Calculated results with some random noise added

| compound | symmetry | system | functional | remark | result |
|---|---|---|---|---|---|
| 3C-SiC | F-43m | C on Si's site next to N on C's site | approximate HSE06 | - | binding energy (positive if they attract) (Fermi level at the conduction band's bottom) 0.53 eV |
| C | #227 | pair made of Ge on a lattice site and B on a lattice site | approximate HSE06 | - | binding energy (positive if they attract) (between neutral defects) 1.02 eV |
| m-ZrO₂ | - | pair made of Si incorporated on the Zr sublattice and Hf incorporated on the Zr sublattice | approximate HSE06 | - | transition level below conduction band (+1/0) 4.38 eV |
| Hf1 O2 | #29 | pair made of Si incorporated on the Hf sublattice and N incorporated on the O sublattice | approximate HSE06 | - | transition level above valence band (+3/+1) 2.29 eV |
| tetragonal GeO₂ | - | pair made of Si incorporated on the Ge sublattice and N incorporated on the O sublattice | approximate HSE06 | - | binding energy (positive if they attract) (between neutral defects) 0.08 eV |
| alpha-Al₂O₃ | - | pair made of an O-site vacancy and Ga incorporated on the Al sublattice | approximate HSE06 | - | transition level below conduction band (+2/0) 5.12 eV |
| diamond-cubic Ge | - | migration of the vanadium interstitial, doubly positive, unpaired electrons: 3 | approximate r2SCAN | - | migration barrier (in all three dimensions) 0.69 eV |
| wurtzite GaN | #186 | pair made of Li incorporated on the Ga sublattice and Al incorporated on the Ga sublattice | approximate HSE06 | - | binding energy (positive if they attract) (between neutral defects) 0.12 eV |
| Cu2O | Pn-3m | Cl on O's site next to a vacancy of O | approximate HSE06 | - | transition level above valence band (+1/0) 1.29 eV |
| zinc blende InP | #216 | pair made of Se incorporated on the P sublattice and antisite P on the In sublattice | approximate HSE06 | - | binding energy (positive if they attract) (Fermi level at mid-gap) 0.21 eV |
| α-quartz SiO₂ | #154 | pair made of an O-site vacancy and C incorporated on the Si sublattice | approximate HSE06 | C_Si–v_O(+2) may not be converged; C_Si–v_O(0) may not be converged; C_Si–v_O(0) has rearranged away from the named sites | transition level below conduction band (+2/0) 3.83 eV |
| wurtzite AlN | #186 | pair made of a N-site vacancy and Zr incorporated on the Al sublattice | approximate HSE06 | - | binding energy (positive if they attract) (between neutral defects) 2.6 eV |